Values estimated by a neural network for real and hypothetical materials (not first-principles results):

When amorphous Zr57Zn23Hf14Ta6 oxide is calculated with ML-r²SCAN+rVV10 (remark: a learned potential made the glass), the formation energy is -3.29 eV per atom.
We ran ML-r²SCAN+rVV10 on amorphous zirconium hafnium yttrium oxynitride (Hf/(Zr+Hf+Y) = 0.24, Y/(Zr+Hf+Y) = 0.13, N/(N+O) = 0.5) (remark: a learned potential made the glass) and found that its formation energy is -2.67 eV per atom.
We ran ML-r²SCAN+rVV10 on amorphous Lu$_{0.19}$Te$_{0.81}$ (remark: a learned potential made the glass) and found that its formation energy is -0.36 eV per atom.
When amorphous Pb54La46 oxide is calculated with ML-r²SCAN+rVV10 (remark: a learned potential made the glass), the formation energy is -2.36 eV per atom.
When amorphous Ge$_{0.07}$Te$_{0.84}$Se$_{0.09}$ is calculated with ML-r²SCAN+rVV10 (remark: a learned potential made the glass), the formation energy is 0.10 eV per atom.
When amorphous Mg$_{0.88}$Te$_{0.12}$O$_{1.12}$ is calculated with ML-r²SCAN+rVV10 (remark: a learned potential made the glass), the formation energy is -2.65 eV per atom.
We ran ML-r²SCAN+rVV10 on amorphous Ag$_{0.23}$Hf$_{0.19}$Se$_{0.58}$ (remark: a learned potential made the glass) and found that its formation energy is -0.80 eV per atom.
When amorphous Zr$_{0.61}$Ca$_{0.24}$Ti$_{0.11}$P$_{0.04}$ is calculated with ML-r²SCAN (remark: a learned potential made the glass), the formation energy is 0.11 eV per atom.
We ran ML-r²SCAN+rVV10 on amorphous Ge$_{0.06}$Te$_{0.81}$S$_{0.13}$ (remark: a learned potential made the glass) and found that its formation energy is 0.09 eV per atom.
When amorphous Zr$_{0.53}$Ti$_{0.24}$Si$_{0.23}$O$_2$ is calculated with ML-r²SCAN+rVV10 (remark: a learned potential made the glass), the formation energy is -3.40 eV per atom.
When amorphous Si$_{0.68}$B$_{0.17}$Li$_{0.15}$O$_{1.69}$ is calculated with ML-r²SCAN+rVV10 (remark: a learned potential made the glass), the formation energy is -2.85 eV per atom.
When amorphous In$_{0.08}$Sb$_{0.29}$Te$_{0.63}$ is calculated with ML-r²SCAN+rVV10 (remark: a learned potential made the glass), the formation energy is -0.05 eV per atom.
When amorphous Zr$_{0.58}$Al$_{0.27}$Ba$_{0.15}$O$_{1.715}$ is calculated with ML-r²SCAN+rVV10 (remark: a learned potential made the glass), the formation energy is -3.52 eV per atom.
We ran ML-r²SCAN+rVV10 on amorphous Ti$_{0.67}$Si$_{0.33}$O$_2$ (remark: a learned potential made the glass) and found that its formation energy is -3.16 eV per atom.
We ran ML-r²SCAN+rVV10 on amorphous Ta86Al14 oxide (remark: a learned potential made the glass) and found that its formation energy is -3.05 eV per atom.
We ran ML-r²SCAN+rVV10 on amorphous Ge24Se41S35 (remark: a learned potential made the glass) and found that its formation energy is -0.15 eV per atom.